Approximate values from a learned model (not simulated directly).

amorphous Si33Ge24K23Zn20 oxide was studied in ML-r²SCAN (remark: a learned potential made the glass), where its total dielectric constant (electronic + ionic) equals 6.78.
Within ML-r²SCAN, amorphous 51HfO2-49BaO (mol%) (remark: a learned potential made the glass) is found to have a total dielectric constant (electronic + ionic) of 15.5.
Within ML-r²SCAN, amorphous 55SnO2-21.9In2O3-20ZnO-3.1Ga2O3 (mol%) (remark: a learned potential made the glass) is found to have a total dielectric constant (electronic + ionic) of 15.2.
a-S17Al7Ga76 was studied in ML-r²SCAN (remark: a learned potential made the glass), where its total dielectric constant (electronic + ionic) equals 18.9.
amorphous 25.9Al2O3-22.2La2O3-34.1SiO2-17.8HfO2 (mol%) was studied in ML-r²SCAN (remark: a learned potential made the glass), where its total dielectric constant (electronic + ionic) equals 13.2.
Within ML-r²SCAN, amorphous 89.5HfO2-6.6Nb2O5-3.9P2O5 (mol%) (remark: a learned potential made the glass) is found to have a total dielectric constant (electronic + ionic) of 18.0.
Within ML-r²SCAN, amorphous Hf51La26Al23 oxide (remark: a learned potential made the glass) is found to have a total dielectric constant (electronic + ionic) of 18.6.
Within ML-r²SCAN, amorphous 38.1La2O3-56.1HfO2-5.8Ta2O5 (mol%) (remark: a learned potential made the glass) is found to have a total dielectric constant (electronic + ionic) of 22.6.
Within ML-r²SCAN, amorphous 49ZrO2·35HfO2·16SiO2 (remark: a learned potential made the glass) is found to have a total dielectric constant (electronic + ionic) of 18.1.
Within ML-r²SCAN, amorphous 59GeO2·21ZrO2·20SiO2 (remark: a learned potential made the glass) is found to have a total dielectric constant (electronic + ionic) of 7.48.
Within ML-r²SCAN, amorphous 70.1MgO-23.4Ta2O5-6.5Lu2O3 (mol%) (remark: a learned potential made the glass) is found to have a total dielectric constant (electronic + ionic) of 14.8.
amorphous 33.3Sc2O3-66.7HfO2 (mol%) was studied in ML-r²SCAN (remark: a learned potential made the glass), where its total dielectric constant (electronic + ionic) equals 20.0.
Within ML-r²SCAN, amorphous 89GeO2·11ZrO2 (remark: a learned potential made the glass) is found to have a total dielectric constant (electronic + ionic) of 6.72.
amorphous Ga65Ca21Ti14 oxide was studied in ML-r²SCAN (remark: a learned potential made the glass), where its total dielectric constant (electronic + ionic) equals 13.0.
amorphous 54.7HfO2-34.7ZrO2-5.3Y2O3-5.3TiO2 (mol%) was studied in ML-r²SCAN (remark: a learned potential made the glass), where its total dielectric constant (electronic + ionic) equals 21.1.
amorphous 46Ga2O3-54ZrO2 (mol%) was studied in ML-r²SCAN (remark: a learned potential made the glass), where its total dielectric constant (electronic + ionic) equals 15.5.
Within ML-r²SCAN, a-Si43O43H7N7 (2.048 g/cm3) (remark: a learned potential made the glass) is found to have a total dielectric constant (electronic + ionic) of 5.27.
amorphous Hf72Ge28 oxide was studied in ML-r²SCAN (remark: a learned potential made the glass), where its total dielectric constant (electronic + ionic) equals 15.3.
Within ML-r²SCAN, amorphous Ta79Sc11Zr10 oxide (remark: a learned potential made the glass) is found to have a total dielectric constant (electronic + ionic) of 19.2.
Within ML-r²SCAN, a-Si54N20H26 (2.093 g/cm3) (remark: a learned potential made the glass) is found to have a total dielectric constant (electronic + ionic) of 9.8.
Within ML-r²SCAN, amorphous N49Si42Ni9 oxynitride with 50% N (remark: a learned potential made the glass) is found to have a total dielectric constant (electronic + ionic) of 8.3.
Within ML-r²SCAN, amorphous AlBBaON (34.3 at.% Al, 7.4 at.% B, 4.6 at.% Ba, 26.9 at.% O and 26.9 at.% N) (remark: a learned potential made the glass) is found to have a total dielectric constant (electronic + ionic) of 9.5.
amorphous As8P4Se88 was studied in ML-r²SCAN (remark: a learned potential made the glass), where its total dielectric constant (electronic + ionic) equals 9.0.
amorphous 60.6SiO2-14.3La2O3-25.1TiO2 (mol%) was studied in ML-r²SCAN (remark: a learned potential made the glass), where its total dielectric constant (electronic + ionic) equals 11.8.
Within ML-r²SCAN, amorphous 52.7HfO2-19.8Nb2O5-27.5SiO2 (mol%) (remark: a learned potential made the glass) is found to have a total dielectric constant (electronic + ionic) of 14.3.
amorphous 64.5SnO2-28HfO2-7.5Al2O3 (mol%) was studied in ML-r²SCAN (remark: a learned potential made the glass), where its total dielectric constant (electronic + ionic) equals 14.9.
Within ML-r²SCAN, amorphous Li45Fe36Hf19 oxynitride with 36% N (remark: a learned potential made the glass) is found to have a total dielectric constant (electronic + ionic) of 15.3.
amorphous 45.5SiO2-34.9MgO-13.8ZnO-5.8K2O (mol%) was studied in ML-r²SCAN (remark: a learned potential made the glass), where its total dielectric constant (electronic + ionic) equals 7.22.
Within ML-r²SCAN, amorphous 20.1Al2O3-18.8La2O3-33.3ZrO2-27.8TeO2 (mol%) (remark: a learned potential made the glass) is found to have a total dielectric constant (electronic + ionic) of 17.7.
amorphous 66.7SiO2-18.7Bi2O3-14.7Al2O3 (mol%) was studied in ML-r²SCAN (remark: a learned potential made the glass), where its total dielectric constant (electronic + ionic) equals 8.7.
amorphous 32.5Al2O3-41.3ZrO2-14.3B2O3-11.9P2O5 (mol%) was studied in ML-r²SCAN (remark: a learned potential made the glass), where its total dielectric constant (electronic + ionic) equals 9.4.
amorphous 77.3SiO2-22.7P2O5 (mol%) was studied in ML-r²SCAN (remark: a learned potential made the glass), where its total dielectric constant (electronic + ionic) equals 4.22.